compound	space group	case	method	remark	result
Cr2GaNaO4	C2/m, #12	-	ML-HSE06	-	predicted electronic band gap 3.12 eV
a-SiO2/TeO_x/a-HfO2	-	-	ML-r2SCAN	a learned potential made the glass; this method failed a lab check; the HfO2 is largely crystalline	Vt shift -0.913 V
fcc Pt	-	isolated P solute atom	ML-r2SCAN	-	solution energy relative to the elemental solute 0.37 eV
Bi4Sr3Ba9Sb3As	P-1, #2	-	ML-HSE06	-	predicted electronic band gap 1.24 eV
Mo3AlO6	P-1, #2	-	ML-r2SCAN	-	shear modulus 85 GPa
amorphous calcium titanium silicon oxynitride (Ti/(Ca+Ti+Si) = 0.41, Si/(Ca+Ti+Si) = 0.13, N/(N+O) = 0.5)	-	-	ML-r2SCAN with HSE06's shift	a learned potential made the glass; this method failed a lab check	predicted Tauc optical gap 3.37 eV
Y5Ge3 on AlGaN2(000-1)	-	-	ML-r2SCAN with HSE06 band edges	this method failed a lab check	n-SBH 1.98 eV
FeCeB4	I4_1/amd, #141	-	ML-r2SCAN	-	bulk modulus B 192 GPa
Al (100) deposited on BeO (0001)A	-	-	ML-r2SCAN+rVV10 with HSE06 band edges	this method failed a lab check	n-SBH 4.17 eV
amorphous aluminum gallium oxynitride (Ga/(Al+Ga) = 0.3, N/(N+O) = 0.1)	-	-	ML-r2SCAN	a learned potential made the glass	E_form -2.66 eV per atom
Al3Zn2Ba4	C2/m, #12	-	ML-r2SCAN	-	ΔEf -0.21 eV per atom
a-B0.59La0.32Si0.09O1.54	-	-	ML-r2SCAN+rVV10	a learned potential made the glass	E_form -3.05 eV per atom
β-Al0.75In0.5Ga0.75O3/β-AlGaO3 on β-Al0.5In0.5GaO3(010)	-	-	an ML model of a dielectric-dependent hybrid with spin–orbit coupling	this method failed a lab check	hole barrier from β-Al0.75In0.5Ga0.75O3 into β-AlGaO3 0.00 eV
NbTe8PtW2	Pm, #6	-	ML-r2SCAN	-	orientation-averaged linear expansion coefficient α(300 K) 11.0 ppm/°C
ordered Cd0.8Zn0.2S	R3m, #160	at 300 K	ML-r2SCAN	-	κ_lat without phonon-isotope scattering 7.9 W m⁻¹ K⁻¹
4H-SiC/amorphous Hf0.9Zn0.1O1.63N0.18 interface	-	-	ML-r2SCAN with hybrid band edges	a learned potential made the glass; this method failed a lab check	conduction-edge offset (Hf0.9Zn0.1O1.63N0.18 relative to 4H-SiC) 0.59 eV
a-Ta0.52Ti0.25Si0.14Nb0.09O2.31	-	-	ML-r2SCAN+rVV10	a learned potential made the glass	mass density (ρ) 5.77 g/cm^3
Bi5Ag3Ba	Pc, #7	-	ML-r2SCAN	-	bulk resistivity at room temperature 87 μΩ cm
HfSbSiBO8	I-4m2, #119	-	ML-r2SCAN	-	shear modulus 122 GPa
YIr2 (111) deposited on RbNdS2 (10-14)	-	-	ML-r2SCAN+rVV10 with HSE06 band edges	this method failed a lab check; 4f levels left out	n-SBH 0.48 eV
GaN/amorphous Zr0.6Dy0.4O1.8 interface	-	-	ML-r2SCAN with hybrid band edges	a learned potential made the glass; this method failed a lab check; 4f levels left out	conduction-edge offset (Zr0.6Dy0.4O1.8 relative to GaN) 1.44 eV
Sc3Si4Bi3	P-62m, #189	-	ML-r2SCAN+rVV10	-	free-carrier plasma frequency 3.64 eV
HfSr2Se4	Pbam, #55	Se_Hf–Hf_Se double antisite, charge: 0	ML-r2SCAN+rVV10	-	energy required to interchange two atoms on nearby lattice sites 4.50 eV
DyNaSe2	R-3m, #166	Sc substitutional on Dy (Sc_Dy), in the growth that favours it most	ML-r2SCAN+rVV10 with HSE06 band edges	further charges may be stable	energy of defect formation with the Fermi level at the gap centre -0.04 eV